Machine-learning estimates, not calculations

* Cu2O in Pn-3m, Te interstitial in the +2 charge state, cuprite: ML-r2SCAN migration barrier 0.54 eV
* GaN, Ni(i) with charge +3, wurtzite: estimated r2SCAN migration barrier 1.52 eV
* fluorite CaF2, Si on F moving with a neighbouring V_F, q = 0: ML-r2SCAN rate-limiting migration barrier 1.78 eV
* TiO2 in I41/amd, Al_int in the +1 charge state, anatase: ML-predicted HSE06 kinetic barrier to long-range diffusion 1.37 eV
* GaAs in F-43m, interstitial Ta atom, q = +4, zinc-blende: estimated HSE06 activation energy for migration 1.92 eV
* bcc Mo, In(Mo) diffusing via V(Mo): ML-estimated r2SCAN migration barrier 1.69 eV
* Ge, Co on Ge moving with a neighbouring V_Ge in charge state -1, diamond-cubic: ML-predicted r2SCAN hopping barrier for long-range diffusion 1 eV
* BeO in P63mc, W on interstitial sites in charge state +3, wurtzite: ML-r2SCAN migration barrier 2.35 eV
* zinc-blende ZnSe, substitutional Si on the Se sublattice diffusing with a Se vacancy [0]: estimated HSE06 migration barrier 1.91 eV
* AlN, Mo on Al moving with a neighbouring V_Al in the -2 charge state, wurtzite: surrogate r2SCAN migration barrier 3.08 eV
* Al2O3 in C2/m, +2 state of diffusing Ba interstitials, θ-phase: estimated HSE06 migration barrier 1.26 eV
* SiC in P63mc, interstitial Mn in charge state +1, 4H: ML-estimated r2SCAN hopping barrier for long-range diffusion 3.27 eV
* InP in F-43m, Cr migration by the interstitial mechanism, zinc-blende, charge +3: ML-estimated HSE06 diffusion barrier 1.47 eV
* MgO, Se_O-V_O pair [0], rock-salt: estimated r2SCAN migration barrier 4.92 eV
* GaP in F-43m, La hopping via vacancies, zinc-blende, on Ga's site, paired with a vacancy of Ga, charge -3: ML-predicted r2SCAN rate-limiting migration barrier 2.46 eV
* NiSi2 in Fm-3m, Lu_Ni–V_Ni complex, fluorite-type: estimated r2SCAN migration enthalpy 3.34 eV
* silicon, interstitially diffusing Ta with charge +3: ML-r2SCAN migration enthalpy 1.9 eV
* ZrO2 in P42/nmc, vacancy-mediated hafnium diffusion, tetragonal, on Zr's site, paired with a vacancy of Zr, charge -4: ML-predicted r2SCAN migration enthalpy 3.2 eV
* C in Fd-3m, O interstitial in charge state 0, diamond-cubic: ML-predicted HSE06 energy barrier for diffusion (excluding formation) 3.69 eV
* HfSiO4 in I41/amd, As migration by the vacancy mechanism, zircon-type, on O's site, paired with a vacancy of O, charge +1: estimated HSE06 migration barrier 2.71 eV
* rutile GeO2, interstitially diffusing Br with charge +1: ML-HSE06 migration energy 0.63 eV
* Hf0.5Zr0.5O2 in hafnia's polar orthorhombic form, with Hf and Zr in alternate (001) planes, As on interstitial sites [+1]: ML-HSE06 kinetic barrier to long-range diffusion 1.28 eV
* GaSb in F-43m, B(i) with charge -1, zinc-blende: estimated r2SCAN diffusion barrier 0.71 eV
* rhombohedral LiTaO3, I in interstitial configuration with charge +1: surrogate r2SCAN hopping barrier for long-range diffusion 1.21 eV